Approximate values from a learned model for known or invented materials:

SnCoV3Cs5F21 (space group C2/c, no. 15) by ML-r2SCAN+U => bulk modulus 30 GPa
PdRhLa (space group Imma, no. 74) by ML-r²SCAN => bulk modulus 130 GPa
Al6PtNb (space group P4/mmm, no. 123) by ML-r²SCAN => bulk modulus 137 GPa
CuPt4K (space group P-6m2, no. 187) by ML-r²SCAN => bulk modulus 153 GPa
Ag2GeSeS2 (space group Cmc21, no. 36) by ML-r²SCAN => bulk modulus 54 GPa
AuPd9Zn11Sc3 (space group R3m, no. 160) by ML-r²SCAN => bulk modulus 131 GPa
HfTeS (space group P-3m1, no. 164) by ML-r2SCAN+rVV10 => bulk modulus 31 GPa
Cr2Co2O7 (space group P63/mmc, no. 194) by ML-r2SCAN+U => bulk modulus 227 GPa
AlIrBa (space group P4/nmm, no. 129) by ML-r²SCAN => bulk modulus 29 GPa
Mn2Ho2C3 (space group C2/m, no. 12) by ML-r²SCAN => bulk modulus 137 GPa
Mn2Zn3 (space group C2/m) by ML-r²SCAN => bulk modulus 91 GPa
AlRe2Ru16Li (space group C2/m, no. 12) by ML-r²SCAN => bulk modulus 279 GPa